# ML estimates for real and hypothetical materials (not simulated directly)

Q: What does ML-r2SCAN+rVV10 give for PbF2(111) (fluorite type) covered by Co(0001) (remark: this method failed a lab check)?
A: The equilibrium contact angle is 135 °.